These calculated values have been blurred a little, so none is exact.

The short answer is that the approximate HSE06 association energy (E_F at midgap, positive means attraction) for a vacancy of Zn next to interstitial H in InGaZnO4 (P2/m, an ordered alloy) is about 2.24 eV.
With the approximate r2SCAN functional, the migration barrier for 3D diffusion for Ru migration by the vacancy mechanism in Nb (Im-3m, bcc, on Nb's site, paired with a vacancy of Nb) works out to about 1.3 eV.
Modelling O as an interstitial at the interface of Si on Si0.75Ge0.25(001) (0.83×10¹⁴ per cm²) (remark: the alloy is an ordered stand-in; a nearly equal site gives another shift) with approximate r2SCAN, one finds that the shift of ΔE_v and ΔE_c (Si − Si0.75Ge0.25) is about 0.0 eV.
What does approximate r2SCAN+rVV10 with HSE06 band edges give for the valence band discontinuity ΔE_v (positive if higher in ZnTe) of F-43m ZnTe(110) on P-1 Mg2V2O7(001)? about 4.06 eV.
Question: For Zr_{Y}–H_{i} in cubic yttrium(III) oxide (Ia-3), what is the ε(−1/0) − E_v in approximate PBE0? Answer: 6.21 eV.
For the Ge/Si(110) heterojunction with O incorporated interstitially at the interface (1.59×10¹⁴ cm⁻²), the relative energy of an interstitial in bulk silicon (main interface site as zero) expected from approximate r2SCAN is about 0.0 eV.
The entry for the Sb-doped a-Ti0.50(Si,Ge)0.50/Si0.5Ge0.5 contact (sample 19, dopant on Ge site 4 in plane 1, next to 2 Ti, 2 Ge and 1 Si) records the approximate r2SCAN (VASP, relaxed, spin orbit: False) change in electron barrier height (ΔΦ_B,n) as -0.1 eV.
Density functional theory with approximate r2SCAN+rVV10 with HSE06 band edges puts the valence band discontinuity ΔE_v (positive if higher in SnSe2) for a bilayer with PbBi2Te4 on top of SnSe2 (remark: this method failed a lab check: barrier for holes) at -0.96 eV.
At the approximate HSE06 level, the association energy (E_F at the CBM, positive means attraction) for Hf_{Zr}–Mg_{Zr} in baddeleyite (zirconium oxide) is about 0.26 eV.
Density functional theory with approximate r2SCAN+rVV10 with HSE06 band edges puts the valence band discontinuity ΔE_v (positive if higher in WSi2N4) for a bilayer with HgI2 on top of WSi2N4 (remark: this method failed a lab check: barrier for holes) at 1.23 eV.
In the approximate r2SCAN (VASP, relaxed) description of the carbon impurity occupying germanium site 5 in plane 2, surrounded by 3 Ge and 1 Si, at an amorphous Ti0.50(Si,Ge)0.50 contact on Si0.5Ge0.5 (wide sample 9), the segregation energy relative to the bulk is about 0.24 eV.
With the approximate r2SCAN functional, the ε(+5/+7) − E_v for C_{O}–Nb_{Zr} in monoclinic zirconium oxide (remark: C_O–Nb_Zr(+7) may not be converged; the host may rearrange around C_O–Nb_Zr(+5); C_O–Nb_Zr(+5) may not be converged) works out to about 1.31 eV.
Our approximate HSE06 with spin–orbit coupling estimate of the conduction band discontinuity ΔE_c (positive if higher in In0.375Al0.625As0.8125P0.1875) for the In0.375Ga0.625As0.5P0.5/In0.375Al0.625As0.8125P0.1875 heterojunction on InP(001) is 0.5 eV.
